Note: every value here is a machine-learned estimate of the named method's result; none was calculated or measured. Some random noise has been added.

[ML-estimated r²SCAN] The best-site segregation energy for an interstitial sodium atom at the interface of Hf2Si on SiGe(100) (remark: an idealized interface) is -1.2 eV.
ML-estimated HSE predicts the binding energy (positive if they attract) (between neutral defects) for the (Mg_Ge + Ta_Ge) complex in zincblende Si₀.₅Ge₀.₅ (compositionally ordered alloy) to be about 1.7 eV.
For an interface between YTe (relaxed from COD 9008769) and Si(111) containing sulfur substituting for Si (remark: an idealized interface), ML-estimated r²SCAN gives the segregation energy per dopant atom as -2.74 eV.
With ML-estimated r²SCAN, the bulk-to-interface transfer energy (dopant energy at the best interface site minus that in the semiconductor) for phosphorus substituting for Si sitting between the Mo film and the Si(111) surface (remark: an idealized interface) is about -1.25 eV.
Within ML-estimated HSE, the full dissociation energy (cost of separating the cluster into a vacancy and individual dopants, all neutral) for a cluster of three B and one Be substituted next to a vacancy in diamond cubic elemental silicon comes to 3.1 eV.
Method: ML-estimated HSE; property: binding energy (positive if they attract) (between neutral defects); structure: an Y–B defect pair (Y_Si–B_i) in diamond cubic elemental silicon; value: 3.8 eV.
Note on Au(001) deposited over zirconium at a coverage of 0.18 ML on SnO2(100) (rutile structure) (remark: this method failed a lab check: a work of adhesion's change between two substrates): separation energy per unit area (after relaxation, impurity kept on the side that minimizes the energy) with ML-estimated r2SCAN+rVV10 is 0.6 J m⁻².
For the sodium–tungsten complex (Na(Ge)–W(i)) in rutile GeO2 (No. 136), the ML-estimated HSE binding energy of the complex (> 0 is attractive) for neutral pair from neutral constituents is 9.57 eV.
In ML-estimated r²SCAN, the segregation energy (negative when the best interface site is more stable than a site inside the semiconductor) associated with an interface between ZrVSi (relaxed from COD 9008332) and SiGe(110) containing sulfur occupying one Si site (remark: an idealized interface) is -3.6 eV.
With the ML-estimated HSE functional, the E_bind (neutral pair from neutral constituents, > 0 is attractive) for the Ba_Si–Ba_Si complex in silicon works out to 2.55 eV.
Next is the Pd_Zn–B_i complex in zinc blende ZnS (No. 216), where ML-estimated HSE puts the binding energy of the complex (neutral pair from neutral constituents, energy cost of separating the pair) at 3.71 eV.
The ML-estimated HSE binding energy (neutral pair from neutral constituents, energy cost of separating the pair) for copper in an interstitial position paired with gallium-site molybdenum (Cu_i–Mo_Ga) in zinc blende gallium monophosphide is 1.1 eV.
The ML-estimated r²SCAN number for the solute segregation energy (energy with the dopant at its preferred interface site less that with it in the semiconductor) of a single nickel interstitial at the TiN/Si(110) interface (remark: an idealized interface) is -2.3 eV.
